# Output of a DFT surrogate for known or invented materials

With ML-HSE06, we obtain for v_Fr in orthorhombic PbFrF₅ [Imma] (remark: further charges may be stable) a (-1/0) defect level above the top of the valence band of 1.29 eV.